Machine-learning estimates, not calculations

Crystal, Functional, Remark, Result
Pm-3m VTc(110) on P3121 GeO2(10-10), estimated r2SCAN+rVV10, this method failed a lab check: work of separation, work per unit area to separate the interface into two free surfaces 3.3 J/m2
hexagonal Ta4AlC3(0001) grown on tetragonal CuInSe2(110), estimated r2SCAN+rVV10, this method failed a lab check: work of separation, work per unit area to separate the interface into two free surfaces 2.5 J/m2
orthorhombic GeAsSe(001) grown on rock-salt CdO(100), estimated r2SCAN+rVV10, -, work per unit area to separate the interface into two free surfaces 0.4 J/m2
rock-salt ThSe(100) grown on tetragonal Nb3B2(110), estimated r2SCAN+rVV10, -, work per unit area to separate the interface into two free surfaces 3.1 J/m2
P6422 TaSi2(10-11) on Pnma BaSi2O5(100), estimated r2SCAN+rVV10, this method failed a lab check: work of separation, work per unit area to separate the interface into two free surfaces 0.6 J/m2
AlB2-type YSi2(10-11) grown on orthorhombic Pd7Se4(100), estimated r2SCAN+rVV10, -, work per unit area to separate the interface into two free surfaces 2.6 J/m2
P63/mmc Hf(0001) on I4/mcm Ta2Si(101), estimated r2SCAN+rVV10, -, work per unit area to separate the interface into two free surfaces 4.3 J/m2
I4/m Hf5Te4(110) on Pm-3m Sc3InN(110), estimated r2SCAN+rVV10, -, work per unit area to separate the interface into two free surfaces 1.3 J/m2
hexagonal Nb4AlC3(0001) grown on monoclinic Nb6C5(11-1), estimated r2SCAN+rVV10, -, work per unit area to separate the interface into two free surfaces 3.9 J/m2
monoclinic Ga4GeO8(20-1) grown on cubic CdSe(111)A, estimated r2SCAN+rVV10, -, work per unit area to separate the interface into two free surfaces 1.1 J/m2
loellingite FeAs2(001) grown on rhombohedral B6P(01-12), estimated r2SCAN+rVV10, -, work per unit area to separate the interface into two free surfaces 3.3 J/m2
cubic Si(110) grown on trigonal CaI2(0001), estimated r2SCAN+rVV10, -, work per unit area to separate the interface into two free surfaces 0.2 J/m2
Im-3m Li(110) on P63/mmc Pt2Si3(10-10), estimated r2SCAN+rVV10, -, work per unit area to separate the interface into two free surfaces 2.2 J/m2
hexagonal PdTe(0001) grown on TiSi2(021) [Cmcm], estimated r2SCAN+rVV10, -, work per unit area to separate the interface into two free surfaces 2.3 J/m2
Os(0001) on top of V-terminated VB2(0001) (aluminium diboride structure), estimated r2SCAN+rVV10, "this method has passed no lab check, and failed one on pairs that react", reversible work per unit area to separate the interface into two free surfaces 6.1 J/m2
tetragonal PaAs2(001) grown on cubic LiZn(100), estimated r2SCAN+rVV10, -, work per unit area to separate the interface into two free surfaces 1.3 J/m2
orthorhombic Co2Si(100) grown on B2 VTc(110), estimated r2SCAN+rVV10, -, work per unit area to separate the interface into two free surfaces 5.1 J/m2
cubic SnTe(100) grown on tetragonal PrOI(001), estimated r2SCAN+rVV10, -, work per unit area to separate the interface into two free surfaces 0.2 J/m2
bcc Ra(110) grown on fcc Th(111), estimated r2SCAN+rVV10, -, work per unit area to separate the interface into two free surfaces 1 J/m2
Cmcm BaPd(010) on P42/mnm TaO2(110), estimated r2SCAN+rVV10, -, work per unit area to separate the interface into two free surfaces 1.3 J/m2
Fm-3m Al(111) on P63/mmc CuS(0001), estimated r2SCAN+rVV10, -, work per unit area to separate the interface into two free surfaces 1.6 J/m2
P63/mmc Mo2GaC(0001) on Pm-3m K3AuO(100), estimated r2SCAN+rVV10, this method failed a lab check: work of separation, work per unit area to separate the interface into two free surfaces 1 J/m2
orthorhombic AuSn4(001) grown on trigonal Sb2Te(0001), estimated r2SCAN+rVV10, -, work per unit area to separate the interface into two free surfaces 0.5 J/m2
fcc Al(110) grown on orthorhombic TiSi(110), estimated r2SCAN+rVV10, -, work per unit area to separate the interface into two free surfaces 2.2 J/m2
hexagonal Tc(10-11) grown on bcc Ta(110), estimated r2SCAN+rVV10, -, work per unit area to separate the interface into two free surfaces 5.8 J/m2
Pnma NiSi(001) on Fm-3m Cu(111), estimated r2SCAN+rVV10, -, work per unit area to separate the interface into two free surfaces 3.1 J/m2
chalcopyrite AgAlTe2(110) grown on orthorhombic SnS(100), estimated r2SCAN+rVV10, -, work per unit area to separate the interface into two free surfaces 0.2 J/m2
Sr(001) on top of YAlO3(010) (orthorhombic perovskite structure), estimated r2SCAN+rVV10, this method failed a lab check: a work of adhesion's change between two substrates, reversible work per unit area to separate the interface into two free surfaces 2.4 J/m2
stannite Cu2CdSnTe4(001) grown on cubic ScAuSn(100), estimated r2SCAN+rVV10, -, work per unit area to separate the interface into two free surfaces 1.7 J/m2
cubic LaRu2(110) grown on cubic ScB12(110), estimated r2SCAN+rVV10, -, work per unit area to separate the interface into two free surfaces 5.1 J/m2
tetragonal W5Si3(100) grown on B2 VTc(100), estimated r2SCAN+rVV10, -, work per unit area to separate the interface into two free surfaces 4 J/m2
fluorite-type NiSi2(111) grown on ε-GaSe(0001), estimated r2SCAN+rVV10, this method failed a lab check: work of separation, work per unit area to separate the interface into two free surfaces 0.3 J/m2